BaWS4 [I41/a] by ML-r²SCAN → r2SCAN-calculated ε_inf 5.48
AsGaTeS [#9] by ML-r²SCAN → r2SCAN-calculated ε_inf 9.3
LiMgAgZnAs₂ [#115] by ML-r²SCAN → r2SCAN-calculated ε_inf 12.7
Li4MoO2N2 [P21/c] by ML-HSE → ion-clamped dielectric constant 3.67
YIn₇N₈ [#156] by ML-r²SCAN → r2SCAN-calculated ε_inf 7.95
SmZrSbO₆ [#163] by ML-r²SCAN → ion-clamped dielectric constant 3.93
LiLaInS3 [C2] by ML-r²SCAN → r2SCAN-calculated ε_inf 6.52
NaMgCl₃ [#148] by ML-HSE → ion-clamped dielectric constant 2.59
ordered K₂Ba₁.₅Sr₀.₅O₃ [#71] by ML-HSE → ion-clamped dielectric constant 3.22
BaSr₂Zn₃Mo₆O₂₄ [#41] by ML-r²SCAN → ion-clamped dielectric constant 3.33
LiLuCl₄ [#13] by ML-PBEsol+U → ion-clamped dielectric constant 3.07
NaTaO₃ [#63] by ML-HSE → ion-clamped dielectric constant 4.19
MgNiTeO₆ [#38] by ML-r²SCAN → r2SCAN-calculated ε_inf 5.75
Ba₂Y₄CuPtO₁₀ [#65] by ML-r2SCAN and HSE06 → ion-clamped dielectric constant 4.45
Mn(OH)2 [P-3m1] by ML-r2SCAN+U+rVV10 and HSE06 → ion-clamped dielectric constant 2.94
CaNd₂O₄ [#62] by ML-HSE → ion-clamped dielectric constant 3.88